Values estimated by a neural network for real and hypothetical materials:

NaAgAs2 (space group Pna21), Na migration by the interstitial mechanism, charge: 1, path: the easiest / ML-r2SCAN on a learned potential's paths / migration barrier 0.2 eV
BaSr$_{3}$Ti$_{4}$O$_{12}$ (space group #123), oxygen vacancy hopping, ion charge: -2, path: the easiest / ML-HSE06 on a learned potential's paths / migration barrier 0.6 eV
MgGa$_{2}$TiN$_{4}$ (space group #121), magnesium diffusing interstitially, ion charge: 2, path: the easiest / ML-r2SCAN on a learned potential's paths / migration barrier 1.2 eV
CuGa$_{2}$ (space group #140), gallium vacancy hopping, path: the easiest / ML-r2SCAN on a learned potential's paths / migration barrier 0.3 eV
Sr2MgTi7MoO20 (space group Cc), Mg migration by the vacancy mechanism, charge: 2, path: the easiest / ML-r2SCAN on a learned potential's paths / migration barrier 2.4 eV
Cu$_{4}$SnSb$_{10}$ (space group #6), copper vacancy hopping, ion charge: 1, path: the easiest / ML-r2SCAN on a learned potential's paths / migration barrier 1.1 eV
AgInSe2 (space group I-42d), Ag migration by the interstitial mechanism, charge: 1, path: the easiest / ML-r2SCAN on a learned potential's paths / migration barrier 0.1 eV
La$_{2}$N (space group #166), lanthanum diffusing interstitially, path: the easiest / ML-r2SCAN+rVV10 on a learned potential's paths / migration barrier 0.4 eV
AgGaSe$_{2}$ (space group #122), silver vacancy hopping, ion charge: 1, path: the easiest / ML-r2SCAN+rVV10 on a learned potential's paths / migration barrier 0.5 eV
Cd$_{5}$Te$_{4}$Se (space group #156), cadmium diffusing interstitially, ion charge: 2, path: the easiest / ML-r2SCAN on a learned potential's paths / migration barrier 0.4 eV
MgScZnHS3 (space group C2/c), S migration by the interstitial mechanism, path: the easiest / ML-HSE06 on a learned potential's paths / migration barrier 0.6 eV
MgAl (space group #12), magnesium vacancy hopping, path: the easiest / ML-r2SCAN on a learned potential's paths / migration barrier 0.5 eV
Ru3Ge (space group Pmmn), Ru migration by the interstitial mechanism, path: the easiest / ML-r2SCAN on a learned potential's paths / migration barrier 0.6 eV
AlGeSb$_{4}$HSe$_{9}$ (space group #15), selenium vacancy hopping, ion charge: -2, path: the easiest / ML-r2SCAN+rVV10 on a learned potential's paths / migration barrier 0.9 eV
LaMg9Ge3 (space group C2/m), Mg migration by the interstitial mechanism, path: the easiest / ML-r2SCAN on a learned potential's paths / migration barrier 0.2 eV
Cu3SiSe3 (space group R-3), Cu migration by the interstitial mechanism, charge: 1, path: the easiest / ML-r2SCAN on a learned potential's paths / migration barrier 0.3 eV
Mg$_{2}$Sc$_{3}$VS$_{8}$ (space group #166), magnesium vacancy hopping, ion charge: 1, path: the easiest / ML-r2SCAN on a learned potential's paths / migration barrier 0.8 eV
Ba$_{2}$GeO$_{4}$ (space group #62), barium diffusing interstitially, ion charge: 2, path: the easiest / ML-HSE06 on a learned potential's paths / migration barrier 0.4 eV
MnN (space group #189), nitrogen vacancy hopping, path: the easiest / ML-r2SCAN on a learned potential's paths / migration barrier 1.6 eV
Bi$_{2}$Se$_{2}$S (space group #166), bismuth vacancy hopping, ion charge: 3, path: the easiest / ML-HSE06 on a learned potential's paths / migration barrier 1.3 eV
Ni$_{2}$B (space group #140), nickel vacancy hopping, path: the easiest / ML-r2SCAN on a learned potential's paths / migration barrier 1.2 eV
KRe$_{2}$O$_{4}$F$_{7}$ (space group #13), potassium vacancy hopping, ion charge: 1, path: the easiest / ML-HSE06 on a learned potential's paths / migration barrier 1.0 eV
MnCoSi (space group #62), cobalt diffusing interstitially, path: the easiest / ML-r2SCAN on a learned potential's paths / migration barrier 1.0 eV
Cu4SbP10 (space group R3m), Cu migration by the vacancy mechanism, charge: 1, path: the easiest / ML-r2SCAN on a learned potential's paths / migration barrier 1.1 eV